Machine-learning estimates, not calculations

{"compound": "La(001)/RhSi(110) (FeSi type)", "method": "ML-predicted r2SCAN+rVV10", "remark": "this method has passed no lab check, and failed one on pairs that react", "W_sep [J/m2]": 2.9}
{"compound": "Fm-3m Ni(110) on Pnma Pt2Ge3(201)", "method": "ML-predicted r2SCAN+rVV10", "W_sep [J/m2]": 3.9}
{"compound": "Al(100) [Fm-3m] on ZnIn2Te4(100) [I-4]", "method": "ML-predicted r2SCAN+rVV10", "remark": "this method failed a lab check: work of separation", "W_sep [J/m2]": 0.5}
{"compound": "SrPd5(0001) [P6/mmm] on W5Si3(101) [I4/mcm]", "method": "ML-predicted r2SCAN+rVV10", "W_sep [J/m2]": 4.1}
{"compound": "CuPd(110)/MoC(10−11) (tungsten carbide type)", "method": "ML-predicted r2SCAN+rVV10", "remark": "this method has passed no lab check, and failed one on pairs that react", "W_sep [J/m2]": 3.5}
{"compound": "LaCuOS(001) [P4/nmm] on InP(110) [F-43m]", "method": "ML-predicted r2SCAN+rVV10", "W_sep [J/m2]": 1.1}
{"compound": "La(0001) [P63/mmc] on SrHg(111) [Pm-3m]", "method": "ML-predicted r2SCAN+rVV10", "W_sep [J/m2]": 1.5}
{"compound": "ZrIr3(100) [Pm-3m] on TiAl(101) [P4/mmm]", "method": "ML-predicted r2SCAN+rVV10", "W_sep [J/m2]": 5.8}
{"compound": "Ta4N5(100) [I4/m] on TaNi2(001) [I4/mmm]", "method": "ML-predicted r2SCAN+rVV10", "W_sep [J/m2]": 3.4}
{"compound": "PdCoO2(0001) [R-3m] on Ge2ON2(100) [Cmc21]", "method": "ML-predicted r2SCAN+rVV10", "remark": "this method failed a lab check: work of separation", "W_sep [J/m2]": 3.2}
{"compound": "YSi2(103) [I41/amd] on Pd5B2(100) [C2/c]", "method": "ML-predicted r2SCAN+rVV10", "W_sep [J/m2]": 3}
{"compound": "Ni3P(110) [I-4] on PtO2(100) [Pnnm]", "method": "ML-predicted r2SCAN+rVV10", "remark": "this method failed a lab check: work of separation", "W_sep [J/m2]": 2.5}
{"compound": "TiO2(101) [I41/amd] on YTaO4(001) [P2/c]", "method": "ML-predicted r2SCAN+rVV10", "W_sep [J/m2]": 1.3}
{"compound": "Ba(110) on B-ended ZrB2(0001) (aluminium diboride structure)", "method": "ML-predicted r2SCAN+rVV10", "remark": "this method has passed no lab check, and failed one on pairs that react", "W_sep [J/m2]": 3.2}
{"compound": "HfSi(110) [Pnma] on Ru(0001) [P63/mmc]", "method": "ML-predicted r2SCAN+rVV10", "W_sep [J/m2]": 4.1}
{"compound": "Al3Sc(111)/LiF(110) (rock salt type)", "method": "ML-predicted r2SCAN+rVV10", "remark": "this method failed a lab check: a work of adhesion's change between two substrates", "W_sep [J/m2]": 0.6}
{"compound": "Pm-3m TmMg(110) on P3221 SiO2(10-10)", "method": "ML-predicted r2SCAN+rVV10", "remark": "this method failed a lab check: work of separation", "W_sep [J/m2]": 3.5}
{"compound": "MnGa(001) [P4/mmm] on NbRuSb(100) [F-43m]", "method": "ML-predicted r2SCAN+rVV10", "remark": "this method failed a lab check: work of separation", "W_sep [J/m2]": 3}
{"compound": "Pnma PdSi(101) on P-3m1 CaMg2Sb2(0001)", "method": "ML-predicted r2SCAN+rVV10", "remark": "this method failed a lab check: work of separation", "W_sep [J/m2]": 1.5}
{"compound": "HfB2(10-11) [P6/mmm] on LaSb(100) [Fm-3m]", "method": "ML-predicted r2SCAN+rVV10", "W_sep [J/m2]": 2.2}
{"compound": "La(0001) [P63/mmc] on RuGa2(010) [Fddd]", "method": "ML-predicted r2SCAN+rVV10", "remark": "this method failed a lab check: work of separation", "W_sep [J/m2]": 3}
{"compound": "Nb3Pt(111) [Pm-3n] on CuCl(111)A [F-43m]", "method": "ML-predicted r2SCAN+rVV10", "remark": "this method failed a lab check: work of separation", "W_sep [J/m2]": 2.7}
{"compound": "YSe(100) [Fm-3m] on Ca4Bi2O(001) [I4/mmm]", "method": "ML-predicted r2SCAN+rVV10", "remark": "this method failed a lab check: work of separation", "W_sep [J/m2]": 0.5}
{"compound": "C(0001) [P63/mmc] on VP(10-10) [P63/mmc]", "method": "ML-predicted r2SCAN+rVV10", "W_sep [J/m2]": 0.4}
{"compound": "LuS(100) [Fm-3m] on Ru(10-11) [P63/mmc]", "method": "ML-predicted r2SCAN+rVV10", "W_sep [J/m2]": 2.8}
{"compound": "Pm-3m CoAl(110) on Fm-3m Au(100)", "method": "ML-predicted r2SCAN+rVV10", "W_sep [J/m2]": 3.1}
{"compound": "TiN(100) [Fm-3m] on LaAsTe(101) [Pnma]", "method": "ML-predicted r2SCAN+rVV10", "remark": "this method failed a lab check: work of separation", "W_sep [J/m2]": 0.7}
{"compound": "BaAg2(011) [Imma] on SrCuAs(10-10) [P63/mmc]", "method": "ML-predicted r2SCAN+rVV10", "remark": "this method failed a lab check: work of separation", "W_sep [J/m2]": 0.9}
{"compound": "Fm-3m PbSe(100) on I-42m Ag2BaGeS4(001)", "method": "ML-predicted r2SCAN+rVV10", "W_sep [J/m2]": 0.4}
{"compound": "P63/mcm Zr5Ge3(10-10) on I-42d CuBSe2(101)", "method": "ML-predicted r2SCAN+rVV10", "remark": "this method failed a lab check: work of separation", "W_sep [J/m2]": 2.4}
{"compound": "Nb(100) [Im-3m] on SiO2(100) [P41212]", "method": "ML-predicted r2SCAN+rVV10", "remark": "this method failed a lab check: work of separation", "W_sep [J/m2]": 2.8}
{"compound": "Be(0001)/Bi2O3(−101) (bismite type)", "method": "ML-predicted r2SCAN+rVV10", "remark": "this method failed a lab check: a work of adhesion's change between two substrates", "W_sep [J/m2]": 1.5}